Estimates, from a fitted model

# ML-estimated Debye θ [K]
TbYS2O | 329
CePt2Sb2 | 195
AgCaCu<sub>4</sub> | 300
IrPZr | 377
NbTaTiNiHf | 263
LuO<sub>8</sub>RbW<sub>2</sub> | 292
CoSn<sub>6</sub>V<sub>6</sub> | 363
AlCsSi | 243